# Values estimated by a neural network for real and hypothetical materials (not first-principles results)

With ML-r²SCAN, we obtain for Ba2CaSn2 (C2/m) a bulk modulus of 27 GPa.